Neural-network predictions for possibly hypothetical materials

Formula, Symmetry, System, Method, Ionization potential [eV]
LaN, F-43m, "(110) surface, from the bulk band edges", ML-HSE06, 3.0
InLaBaTe4 (112) surface, P21/m, from the bulk band edges, ML-HSE06, 5.0
Ti9Mn12Sn3H4O44, C2/m, "(31-1) surface, from the bulk band edges", ML-r²SCAN+U, 6.0
AlMg2O2N (110) surface, I4/mmm, from the bulk band edges, ML-HSE06, 4.8
CaZn7Te8, P3m1, "(10-13) surface, from the bulk band edges", ML-r²SCAN, 5.3
ordered MgTe0.5Se0.5 (110) surface, I-42d, from the bulk band edges, ML-HSE06, 6.5
SrSiB2O6 (10-14) surface, R-3, from the bulk band edges, ML-HSE06, 8.1
beta-NbBiO4 (011) surface, -, from the bulk band edges, ML-r²SCAN, 6.8
Fe2BP3O12 (0001) surface, P63/m, from the bulk band edges, ML-r²SCAN+U, 7.0
Ti15AlO32 (114) surface, Cm, from the bulk band edges, ML-HSE06, 7.8
AgMg2AlO4, I-42m, "(101) surface, from the bulk band edges", ML-r²SCAN, 5.4
MnCaOSe (210) surface, Pnma, from the bulk band edges, ML-r²SCAN, 4.8
Be5HgI12 (-211) surface, P1, from the bulk band edges, ML-HSE06, 6.9
La5Se2NS4 (111) surface, C2/m, from the bulk band edges, ML-r²SCAN, 5.0
ordered Ba1.5Ca0.5Ge (130) surface, Ibam, from the bulk band edges, ML-r²SCAN, 2.1
SnRb2S3 (11-1) surface, C2/m, from the bulk band edges, ML-r²SCAN+rVV10, 4.9
RbTl2UI6, R3, "(10-11) surface, from the bulk band edges", ML-HSE06, 5.5
V2FeNaO7 (010) surface, C2, from the bulk band edges, ML-HSE06, 8.4
Ba2La2NiTe2O12, R-3, "(11-20) surface, from the bulk band edges", ML-HSE06, 6.8
TeB2C2 (103) surface, I4/mcm, from the bulk band edges, ML-r²SCAN, 4.9
K3Li3P2, P3m1, "(0001) surface, from the bulk band edges", ML-r²SCAN, 1.8
Ca3PBr3 (111) surface, Pm-3m, from the bulk band edges, ML-HSE06, 4.9
CuCa5O6 (11-1) surface, C2/m, from the bulk band edges, ML-HSE06, 4.5
USrO4 (010) surface, Pbcm, from the bulk band edges, ML-r²SCAN, 5.2
AlFeCr3Se7 (10-10) surface, P63, from the bulk band edges, ML-r²SCAN, 5.4
Zn3(HPO4)(SO3)2·H2O, P-1, "(21-1) surface, from the bulk band edges", ML-r²SCAN, 7.9
α-SrBr2 (100) surface, -, from the bulk band edges, ML-r²SCAN+rVV10, 7.1
Ac2SeF4, R-3m, "(01-15) surface, from the bulk band edges", ML-HSE06, 5.8
Ag3CsSe2 (100) surface, C2/m, from the bulk band edges, ML-r²SCAN+rVV10, 4.2
VCl2 (01-13) surface, P-3m1, from the bulk band edges, ML-HSE06, 6.4
WAlSr2O6 (10-2) surface, P21/c, from the bulk band edges, ML-r²SCAN+U, 3.4
Sr4BaNaGeSe5 (001) surface, Amm2, from the bulk band edges, ML-r²SCAN, 3.5